{"formula": "Li3Er2Ir4Se3", "sg": "Cmmm, no. 65", "xc": "ML-r²SCAN", "ħω_p (r²SCAN) [eV]": 3.7}
{"formula": "CaSrNb4N8", "sg": "P-31m, no. 162", "case": "for T = 300 K", "xc": "ML-r²SCAN", "isotopically pure lattice thermal conductivity [W/(m K)]": 6}
{"formula": "YPt3Al2", "sg": "P63/mmc, no. 194", "case": "(21-30) face", "xc": "an ML model of the study of adsorption in HSE06+D4 (starting from r2SCAN's structures)", "E_ads of OH (HSE06+D4) [eV]": -1.8}
{"formula": "Na2Nb9Si9W6C11", "sg": "P2", "xc": "ML-r²SCAN", "electrical resistivity at 300 K [micro-ohm cm]": 55}
{"formula": "tetragonal CdSnP2(101)/cubic BN(110) interface", "xc": "ML-r2SCAN+rVV10", "remark": "this method failed a lab check", "W_sep [J m⁻²]": 0.4}
{"formula": "LiZr3N", "sg": "P63/mmc, no. 194", "case": "(21-30) face", "xc": "ML-r2SCAN+rVV10", "surface energy γ [J m⁻²]": 1.8}
{"formula": "NiNbMn2", "sg": "P4/mmm, no. 123", "case": "(1 0 0) face", "xc": "ML-r²SCAN", "workfunction [eV]": 3.9}
{"formula": "amorphous aluminum silicon zinc oxynitride (Si/(Al+Si+Zn) = 0.26, Zn/(Al+Si+Zn) = 0.21, N/(N+O) = 0.28)", "xc": "ML-r2SCAN+rVV10", "remark": "a learned potential made the glass", "formation energy per atom (E_form) [eV atom⁻¹]": -2.3}
{"formula": "ZrMoSi4", "sg": "Cmmm", "xc": "ML-r²SCAN", "shear modulus G [GPa]": 126}
{"formula": "Ga2O3(11−20) (corundum structure) with a Ba(110) overlayer", "xc": "ML-r2SCAN+rVV10", "remark": "this method failed a lab check", "W_sep [J m⁻²]": 2.0}
{"formula": "La5ThNbO12", "sg": "P1, no. 1", "xc": "ML-r²SCAN", "electronic part of the relative permittivity (εel)": 4.4}
{"formula": "Sr2BiGaS5", "sg": "Cmc21, no. 36", "xc": "ML-HSE", "predicted band gap [eV]": 2.4}